Approximate values: calculated results with some random noise added.

The (3+/2+) charge transition level above the VBM obtained with approximate PBE0 for Mg on Zr's site next to N on O's site in monoclinic ZrO2 (P21/c) is about 1.73 eV.
For N in place of As or P at the interface of In0.5Ga0.5As on InP(001) (1.43×10¹⁴ per cm²), the approximate HSE06 hybrid DFT segregation energy from bulk InP is 0.0 eV.
System: N on O's site next to a vacancy of O in bixbyite In2O3 (Ia-3) (remark: the host may rearrange around N_O–v_O(+4)); functional: approximate HSE06 hybrid DFT; metastable (5+/4+) charge transition level above the VBM: about -0.1 eV.
Using approximate r2SCAN meta-GGA, we find that the ΔE relative to the closest pair (lowest found, q = 0, d = 5.45 Å) for B on Si's site next to Sb on Si's site in diamond cubic Si (Fd-3m) is 0.2 eV.
Applied to substitutional Pb on the Si site at the GaP/Si(001) interface (areal density 1.69 × 10¹⁴ cm⁻²), approximate r2SCAN meta-GGA gives the change in ΔEv and ΔEc (GaP − Si) as about 0.1 eV.
The approximate HSE06 hybrid DFT value of the interface segregation energy E_seg with respect to bulk Si for the Si/Si0.75Ge0.25(001) heterostructure with Mg replacing an interfacial Ge or Si atom (areal density 1.66 × 10¹⁴ cm⁻²) (remark: the alloy is an ordered stand-in) is -0.24 eV.
The short answer is that the approximate r²SCAN+rVV10 with HSE06 band edges Ec(BN) - Ec(MoSe2) for monolayer BN stacked on monolayer MoSe2 is 2.93 eV.
